Estimated by a model fitted to DFT

{"formula": "NaHoS2 (10-14) deposited on PbZrO3 (100)", "xc": "ML-r²SCAN+rVV10", "W_sep [J/m2]": 0.83}
{"formula": "Fm-3m TiN(100) on P6/mmm YCu5(10-10)", "xc": "ML-r²SCAN+rVV10", "W_sep [J/m2]": 1.54}